amorphous Al0.57Si0.18Ba0.17Y0.08O1.505 | ML-r²SCAN+rVV10 (remark: a learned potential made the glass) | formation energy per atom (E_form): -3.27 eV per atom
amorphous As31Ga4S57Si8 | ML-r²SCAN+rVV10 (remark: a learned potential made the glass) | formation energy per atom (E_form): -0.24 eV per atom
amorphous Zr0.77Si0.23O2 | ML-r²SCAN+rVV10 (remark: a learned potential made the glass) | formation energy per atom (E_form): -3.49 eV per atom
amorphous Cr64N14Si22 (2.317 g/cm3) | ML-r²SCAN+rVV10 (remark: a learned potential made the glass) | formation energy per atom (E_form): 0.07 eV per atom
amorphous La0.46Hf0.38Zr0.16O1.77 | ML-r²SCAN+rVV10 (remark: a learned potential made the glass) | formation energy per atom (E_form): -3.76 eV per atom
amorphous Ca5Fe73Nb22 | ML-r2SCAN (remark: a learned potential made the glass) | formation energy per atom (E_form): 0.19 eV per atom
amorphous Ag23B13H37N27 (1.552 g/cm3) | ML-r²SCAN+rVV10 (remark: a learned potential made the glass) | formation energy per atom (E_form): -0.21 eV per atom
amorphous Sb13Se32Te55 | ML-r²SCAN+rVV10 (remark: a learned potential made the glass) | formation energy per atom (E_form): 0.04 eV per atom